Machine-learning estimates, not calculations

We ran ML-estimated r2SCAN+rVV10 on a Ti(0001) [P6$_{3}$/mmc]/Pd$_{13}$Te$_{3}$(111) [Fd-3m] stack and found that its work of separation is 4.6 J/m².

We ran ML-estimated r2SCAN+rVV10 on a PbZrO$_{3}$(001) [Pbam]/ZnGa$_{2}$Te$_{4}$(100) [I-4] stack and found that its work of separation is 0.4 J/m².

When a HfN(100) [Fm-3m]/ZrSi$_{2}$(010) [Cmcm] stack is calculated with ML-estimated r2SCAN+rVV10, the work of separation is 2.66 J/m².

We ran ML-estimated r2SCAN+rVV10 on the interface between Cu(001) and Si$_{3}$N$_{4}$(0001) (β-silicon nitride structure) (remark: this method failed its lab check) and found that its work of separation is 1.66 J/m².

When the interface between La(111) and MgB$_{2}$(10−11) (aluminium diboride type) is calculated with ML-estimated r2SCAN+rVV10 (remark: this method has passed no lab check, and failed one on pairs that react), the work of separation is 2.39 J/m².

When a Pd(110) [Fm-3m]/Pr$_{2}$O$_{2}$Se(01-11) [P-3m1] stack is calculated with ML-estimated r2SCAN+rVV10 (remark: this method failed a lab check: work of separation), the work of separation is 1.78 J/m².

When a Pt$_{3}$Si(10-1) [C2/m]/YGe(001) [Cmcm] stack is calculated with ML-estimated r2SCAN+rVV10, the work of separation is 3.23 J/m².

When P-6m2 LiPd(10-11) on C2/m CoGe(001) is calculated with ML-estimated r2SCAN+rVV10, the work of separation is 2.59 J/m².

We ran ML-estimated r2SCAN+rVV10 on a Pd(100) [Fm-3m]/HfO$_{2}$(001) [P4$_{2}$/nmc] stack (remark: this method failed a lab check: work of separation) and found that its work of separation is 1.3 J/m².

When Ce(111) on V-ended V3Si(001) (A15 structure) is calculated with ML-estimated r2SCAN+rVV10 (remark: this method has passed no lab check, and failed one on pairs that react), the work of separation is 3.17 J/m².

We ran ML-estimated r2SCAN+rVV10 on Im-3m Na(100) on P-3m1 Ti2O(10-10) and found that its work of separation is 1.17 J/m².

We ran ML-estimated r2SCAN+rVV10 on a NdB$_{6}$(111) [Pm-3m]/Cs$_{2}$P$_{3}$(001) [Fmmm] stack (remark: this method failed a lab check: work of separation) and found that its work of separation is 0.29 J/m².

When a MnGa(001) [P4/mmm]/NbGa$_{3}$(101) [I4/mmm] stack is calculated with ML-estimated r2SCAN+rVV10, the work of separation is 3.44 J/m².

When a MgO(100) [Fm-3m]/LuN(100) [Fm-3m] stack is calculated with ML-estimated r2SCAN+rVV10, the work of separation is 0.64 J/m².

We ran ML-estimated r2SCAN+rVV10 on a Sn(101) [I4$_{1}$/amd]/TiW(110) [Fd-3m] [bcc (110)] stack and found that its work of separation is 2.96 J/m².

When an YB$_{12}$(100) [Fm-3m]/NbAs(001) [I4$_{1}$md] stack is calculated with ML-estimated r2SCAN+rVV10, the work of separation is 4.24 J/m².

When a ThRh$_{3}$(100) [Pm-3m]/Na(100) [Im-3m] stack is calculated with ML-estimated r2SCAN+rVV10, the work of separation is 1.89 J/m².

When the interface between Zr(0001) and Sr$_{2}$TiO$_{4}$(001) (K2NiF4 type) is calculated with ML-estimated r2SCAN+rVV10 (remark: this method failed a lab check: a work of adhesion's change between two substrates), the work of separation is 1.86 J/m².

We ran ML-estimated r2SCAN+rVV10 on a Na$_{2}$Se(111) [Fm-3m]/K$_{2}$Se(111) [Fm-3m] stack and found that its work of separation is 0.27 J/m².

When an AlSb(110) [F-43m]/GeO$_{2}$(110) [P4$_{2}$/mnm] stack is calculated with ML-estimated r2SCAN+rVV10, the work of separation is 1.27 J/m².

When a Mg(0001) [P6$_{3}$/mmc]/YFeO$_{3}$(110) [Pnma] stack is calculated with ML-estimated r2SCAN+rVV10 (remark: this method failed a lab check: work of separation), the work of separation is 1.84 J/m².

When P63/mmc PdTe(10-11) on Pm-3m TiRe(110) is calculated with ML-estimated r2SCAN+rVV10, the work of separation is 3.07 J/m².

When a Pt(111) [Fm-3m]/NbGe$_{2}$(10-10) [P6$_{2}$22] stack is calculated with ML-estimated r2SCAN+rVV10, the work of separation is 3.91 J/m².

When P-3m1 NiTe2(0001) on R-3m Sb2Te3(0001) is calculated with ML-estimated r2SCAN+rVV10 (remark: this method failed a lab check: work of separation), the work of separation is 0.31 J/m².